Estimates, from a fitted model

Table. ML-estimated fundamental gap [electronvolts].
Ru0.9Pd0.1S2, 1.2
Ge0.52TeAl0.48, 1.2
Ca3Te2Se, 3.6
Ba0.8Cd0.2Ga4Se7, 2.7
Si0.04Ge0.96, 0.76
NbAg3S4, 2.4
K4PbSe3.6S0.4HO0.5, 1.6
FeMnO3, 1.5
HgBrF, 3.0
Nd3W0.3Mo0.7Cl3O6, 3.2
Ca2CdSeO6, 3.9
AsSeOs, 1.0
KMoI3, 1.7
H22I6O10Sn, 3.2
Ba3MgS9Ta2, 1.6
NaCeSe3, 1.6
Y0.99In0.01O0.7H1.6, 2.2
LiY3Sb4P3O18, 4.0
Zn0.95Ga0.05O, 3.3
La0.3Gd0.7H3, 2.3
LaAgCd0.8Zn0.2P2, 0.9
Cs2PdO8, 2.0
Cs2SrSi3Te8, 1.7
CsAgNaS3 (Cmcm), 1.9
Tb4Ti(SO)4, 1.0
Cu1.72Zn1.16Sn0.99Se3.9Te0.1, 1.0
SmAgTe2, 1.1
Na3Cd12P3SeS20, 2.7
LiIn0.18W1.82O6, 3.6
HoCuO3, 1.4
KBaCO3F, 6.3
Bi5FeSi3S0.75O14.25, 2.4